Machine-learning estimates (not simulated directly)

Task: estimate the ML-r2SCAN, against HSE06's band edges result for lead incorporated on the yttrium sublattice in cubic yttrium scandium oxide YSc$_{3}$O$_{6}$ (space group Ia$\bar{3}$).
Answer: distance of the deepest charge transition level from the closer band edge 2.50 eV

Task: estimate the ML-r2SCAN, against HSE06's band edges result for palladium incorporated on the arsenic sublattice in hexagonal gallium arsenide GaAs (space group P6$_{3}$mc).
Answer: distance of the deepest charge transition level from the closer band edge 0.50 eV

Task: estimate the ML-r2SCAN, against HSE06's band edges result for nitrogen incorporated on the oxygen sublattice in triclinic barium titanium oxide BaTi$_{6}$O$_{13}$ (space group P$\bar{1}$).
Answer: distance of the deepest charge transition level from the closer band edge 2.00 eV

Task: estimate the ML-r2SCAN, against HSE06's band edges result for a gallium self-interstitial in orthorhombic ordered In$_{1.5}$Ga$_{0.5}$O$_{3}$ (space group Pnma).
Answer: distance of the deepest charge transition level from the closer band edge 0.55 eV

Task: estimate the ML-r2SCAN, against HSE06's band edges result for lithium incorporated on the magnesium sublattice in orthorhombic ordered Mg$_{0.75}$Zn$_{0.25}$O (space group Pmmm).
Answer: distance of the deepest charge transition level from the closer band edge 0.77 eV

Q: What does ML-r2SCAN, against HSE06's band edges give for chromium incorporated on the tin sublattice in orthorhombic titanium tin oxide TiSn$_{7}$O$_{16}$ (space group Immm)?
A: The distance of the deepest charge transition level from the closer band edge is 1.50 eV.

Q: What does ML-r2SCAN, against HSE06's band edges give for interstitial sodium in monoclinic O7 Sc2 Si2 (space group P2$_{1}$/c)?
A: The distance of the deepest charge transition level from the closer band edge is 1.22 eV.

Task: estimate the ML-r2SCAN, against HSE06's band edges result for As on S's site in AgZn3GaS5 (space group P1).
Answer: distance of the deepest charge transition level from the closer band edge 1.05 eV

Task: estimate the ML-r2SCAN, against HSE06's band edges result for interstitial rubidium in monoclinic aluminum oxide Al$_{2}$O$_{3}$ (space group C2/m).
Answer: distance of the deepest charge transition level from the closer band edge 1.49 eV

Q: What does ML-r2SCAN, against HSE06's band edges give for manganese incorporated on the vanadium sublattice in monoclinic zinc vanadium oxide Zn$_{2}$V$_{2}$O$_{7}$ (space group C2/c)?
A: The distance of the deepest charge transition level from the closer band edge is 1.71 eV.

Task: estimate the ML-r2SCAN, against HSE06's band edges result for phosphorus incorporated on the sulfur sublattice in orthorhombic cadmium zinc sulfide Cd$_{2}$ZnS$_{3}$ (space group Imm2).
Answer: distance of the deepest charge transition level from the closer band edge 0.90 eV

Q: What does ML-r2SCAN+rVV10, against HSE06's band edges give for interstitial hydrogen in monoclinic S1 Se1 Si1 (space group P2$_{1}$/c)?
A: The distance of the deepest charge transition level from the closer band edge is 1.79 eV.

Q: What does ML-r2SCAN, against HSE06's band edges give for interstitial sodium in monoclinic manganese molybdenum oxide MnMoO$_{4}$ (space group P2/c)?
A: The distance of the deepest charge transition level from the closer band edge is 0.483 eV.

Task: estimate the ML-r2SCAN+rVV10, against HSE06's band edges result for interstitial Cl in Al2Si4O11 (space group P-1).
Answer: distance of the deepest charge transition level from the closer band edge 1.80 eV

Task: estimate the ML-r2SCAN, against HSE06's band edges result for silver incorporated on the europium sublattice in orthorhombic cesium europium zinc oxide CsEuZnO$_{3}$ (space group Cmcm).
Answer: distance of the deepest charge transition level from the closer band edge 1.20 eV

Q: What does ML-r2SCAN, against HSE06's band edges give for aluminum incorporated on the germanium sublattice in tetragonal ordered MgSn$_{0.5}$Ge$_{0.5}$P$_{2}$ (space group I$\bar{4}$)?
A: The distance of the deepest charge transition level from the closer band edge is 0.249 eV.

Task: estimate the ML-r2SCAN+rVV10, against HSE06's band edges result for interstitial Au in Li2TaNbO4 (space group Amm2).
Answer: distance of the deepest charge transition level from the closer band edge 0.65 eV

Q: What does ML-r2SCAN, against HSE06's band edges give for aluminum incorporated on the silicon sublattice in trigonal O2 Si1 (space group P3$_{2}$21)?
A: The distance of the deepest charge transition level from the closer band edge is 2.47 eV.

Task: estimate the ML-r2SCAN, against HSE06's band edges result for mercury incorporated on the thallium sublattice in trigonal ordered InTlTe$_{0.5}$S$_{2.5}$ (space group P3$_{1}$).
Answer: distance of the deepest charge transition level from the closer band edge 0.68 eV

Q: What does ML-r2SCAN, against HSE06's band edges give for O vacancy in Mg2GeO4 (space group P2/c)?
A: The distance of the deepest charge transition level from the closer band edge is 2.21 eV.

Task: estimate the ML-r2SCAN, against HSE06's band edges result for strontium incorporated on the titanium sublattice in monoclinic O6 Si2 Ti1 (space group C2/c).
Answer: distance of the deepest charge transition level from the closer band edge 2.27 eV

Q: What does ML-r2SCAN, against HSE06's band edges give for interstitial rhodium in monoclinic Mg1 O3 Si1 (space group P2$_{1}$/c)?
A: The distance of the deepest charge transition level from the closer band edge is 2.62 eV.

Task: estimate the ML-r2SCAN+rVV10, against HSE06's band edges result for sodium incorporated on the palladium sublattice in triclinic C20 F28 Pd1 Sb2 (space group P$\bar{1}$).
Answer: distance of the deepest charge transition level from the closer band edge 1.45 eV

Q: What does ML-r2SCAN+rVV10, against HSE06's band edges give for Cu on Zn's site in CdZn2Se3 (space group Cc)?
A: The distance of the deepest charge transition level from the closer band edge is 0.90 eV.

Q: What does ML-r2SCAN, against HSE06's band edges give for interstitial H in Ca2ZnO3 (space group P-3m1)?
A: The distance of the deepest charge transition level from the closer band edge is 0.90 eV.

Q: What does ML-r2SCAN, against HSE06's band edges give for Sc on Hf's site in HfO2 (space group P21/c)?
A: The distance of the deepest charge transition level from the closer band edge is 0.84 eV.

Task: estimate the ML-r2SCAN, against HSE06's band edges result for copper incorporated on the aluminum sublattice in orthorhombic ordered In$_{0.5}$Al$_{0.5}$N (space group Pna2$_{1}$).
Answer: distance of the deepest charge transition level from the closer band edge 1.18 eV

Task: estimate the ML-r2SCAN, against HSE06's band edges result for interstitial copper in monoclinic O7 Si2 Y2 (space group C2/m).
Answer: distance of the deepest charge transition level from the closer band edge 1.98 eV

Task: estimate the ML-r2SCAN, against HSE06's band edges result for antimony incorporated on the sulfur sublattice in orthorhombic ordered Hg$_{0.25}$Zn$_{0.75}$S (space group Pmn2$_{1}$).
Answer: distance of the deepest charge transition level from the closer band edge 1.17 eV

Q: What does ML-r2SCAN+rVV10, against HSE06's band edges give for silver incorporated on the mercury sublattice in orthorhombic magnesium mercury sulfide MgHg$_{2}$S$_{3}$ (space group Imm2)?
A: The distance of the deepest charge transition level from the closer band edge is 0.49 eV.

Q: What does ML-r2SCAN+rVV10, against HSE06's band edges give for barium incorporated on the erbium sublattice in orthorhombic rubidium erbium zinc selenide RbErZnSe$_{3}$ (space group Cmcm) (remark: 4f levels left out)?
A: The distance of the deepest charge transition level from the closer band edge is 0.55 eV.

Q: What does ML-r2SCAN, against HSE06's band edges give for interstitial zinc in sinoite (Si$_{2}$ON$_{2}$)?
A: The distance of the deepest charge transition level from the closer band edge is 2.61 eV.